{"formula": "La2Y5Ge6N15", "sg": "Cm", "case": "(001) surface", "xc": "ML-DFT-r2SCAN", "surface energy [J/m^2]": 1.54}
{"formula": "Ni(001) on LaOBr(001)", "xc": "ML-r2SCAN+rVV10 with HSE06 band edges", "barrier height Φ_Bn [eV]": 1.42}